A fitted model's guesses for possibly hypothetical materials:

ML-r2SCAN+rVV10 with HSE06 band edges run on Pt(001) deposited on AlPO₄(10−12) (berlinite type) finished: ΦBn = 3.7 eV
ML-r2SCAN+rVV10 with HSE06 band edges run on Ni(001) deposited on HfGeO₄(112) (scheelite type) finished: ΦBn = 2.8 eV
ML-r2SCAN+rVV10 with HSE06 band edges run on Cu3Au(111) on YVO4(110) (zircon structure) finished: ΦBn = 0.4 eV
ML-r2SCAN+rVV10 with HSE06 band edges run on Fe(110) deposited on NaCl(001) (rock salt type) finished: ΦBn = 2.5 eV
ML-r2SCAN+rVV10 with HSE06 band edges run on Hf(0001) on Al-ended LiAlO2(101) (γ-LiAlO2 structure) finished: ΦBn = 2.4 eV
ML-r2SCAN+rVV10 with HSE06 band edges run on Au(111) on SrO(110) (rock salt structure) finished: ΦBn = 2.5 eV
ML-r2SCAN+rVV10 with HSE06 band edges run on Ni(001) deposited on LiTaO₃(10−10) (lithium niobate type) finished: ΦBn = 1.5 eV
ML-r2SCAN+rVV10 with HSE06 band edges run on Mg(0001) on Zr-ended SrZrO3(101) (orthorhombic perovskite structure) finished: ΦBn = 1.0 eV
ML-r2SCAN+rVV10 with HSE06 band edges run on Cu3Au(111) on Ta3N5(110) (pseudobrookite structure) finished: ΦBn = 0.4 eV
ML-r2SCAN+rVV10 with HSE06 band edges run on Rh(111) deposited on Li₂CO₃(001) (zabuyelite type) finished: ΦBn = 4.4 eV
ML-r2SCAN+rVV10 with HSE06 band edges run on Ag(001) on GeO2(0001) (quartz structure) finished: ΦBn = 0.2 eV
ML-r2SCAN+rVV10 with HSE06 band edges run on Rh(111) deposited on CaZrO₃(001) (orthorhombic perovskite type) finished: ΦBn = 2.3 eV
ML-r2SCAN+rVV10 with HSE06 band edges run on Cu3Au(111) on BeO(10−10) (wurtzite structure) finished: ΦBn = 5.5 eV
ML-r2SCAN+rVV10 with HSE06 band edges run on Rh(001) deposited on LaScO₃(001) (orthorhombic perovskite type) finished: ΦBn = 2.7 eV
ML-r2SCAN+rVV10 with HSE06 band edges run on Pd(001) on LaPO4(001) (monazite structure) finished: ΦBn = 3.9 eV
ML-r2SCAN+rVV10 with HSE06 band edges run on Rh(111) deposited on YTaO₄(−111) (M′-fergusonite type) finished: ΦBn = 2.3 eV